Estimates for ideal, clean interfaces

Task: estimate the ML-predicted r²SCAN+rVV10 result for CoAl(100) (Pm$\bar{3}$m) on top of Fe$_3$O$_4$(100) (Fd$\bar{3}$m).
Answer: ideal work of separation 3.6 J/m^2

Q: What does ML-predicted r²SCAN+rVV10 give for OsSi(110) (P2$_1$3) on top of Ag$_2$BaSnS$_4$(001) (I222)?
A: The ideal work of separation is 1.7 J/m^2.

Q: What does ML-predicted r²SCAN+rVV10 give for TiAl(001) (P4/mmm) on top of Ni$_3$S$_2$(01$\bar{1}$2) (R32)?
A: The ideal work of separation is 4.1 J/m^2.

Task: estimate the ML-predicted r²SCAN+rVV10 result for NdGa$_2$(0001) (P6/mmm) on top of TiN(100) (Fm$\bar{3}$m).
Answer: ideal work of separation 1.6 J/m^2

Q: What does ML-predicted r²SCAN+rVV10 give for CsICl$_2$(10$\bar{1}$1) (R$\bar{3}$m) on top of BeSe(110) (F$\bar{4}$3m)?
A: The ideal work of separation is 0.3 J/m^2.

Task: estimate the ML-predicted r²SCAN+rVV10 result for Y$_2$C$_3$(110) (I$\bar{4}$3d) on top of Zr$_2$Se(110) (Pnnm).
Answer: ideal work of separation 3 J/m^2

Q: What does ML-predicted r²SCAN+rVV10 give for TiRu(100) (Pm$\bar{3}$m) on top of SrNb$_4$O$_6$(001) (P4/mmm)?
A: The ideal work of separation is 3.6 J/m^2.

Q: What does ML-predicted r²SCAN+rVV10 give for Fm-3m Al(110) on P6/mmm YB2(11-20)?
A: The ideal work of separation is 3 J/m^2.

Task: estimate the ML-predicted r²SCAN+rVV10 result for KLaTe$_2$(0001) (R$\bar{3}$m) on top of Pr$_2$O$_2$Te(103) (I4/mmm).
Answer: ideal work of separation 0.3 J/m^2

Task: estimate the ML-predicted r²SCAN+rVV10 result for Ti$_2$Se(010) (Pnnm) on top of NbSe$_2$(0001) (P6$_3$/mmc).
Answer: ideal work of separation 1.9 J/m^2

Q: What does ML-predicted r²SCAN+rVV10 give for PrMg(110) (Pm$\bar{3}$m) on top of SrNb$_2$O$_6$(010) (P2$_1$/c) (remark: this method failed a lab check: work of separation)?
A: The ideal work of separation is 1.7 J/m^2.

Task: estimate the ML-predicted r²SCAN+rVV10 result for Pm-3n Mo3Si(100) on P-421m AgYTe2(001) (remark: this method failed a lab check: work of separation).
Answer: ideal work of separation 2 J/m^2